Surrogate-model predictions

ML-estimated HSE06 gives diffusing Mn interstitials, q = 0 in ZrO2 (monoclinic) an activation energy for migration of 2.52 eV.
estimated HSE06 predicts that interstitial N atoms in charge state -2 in SiC (3C) has an activation energy for migration of 2.5 eV.
ML-predicted HSE06 gives Te_S–V_S pair with charge +2 in ZnS (zinc-blende) a rate-limiting migration barrier of 2.03 eV.
estimated r2SCAN gives mobile interstitial I with charge -1 in Al2O3 (corundum) a migration barrier of 1.8 eV.
ML-estimated r2SCAN predicts that Ga_Ge–V_Ge pair [-5] in rutile GeO2 has an energy barrier for diffusion (excluding formation) of 2.51 eV.